Formula & Symmetry & Functional & Bulk modulus [GPa] \\
\hline
IrAg4Ni4S8 & C2/m & ML-DFT (r2SCAN) & 84 \\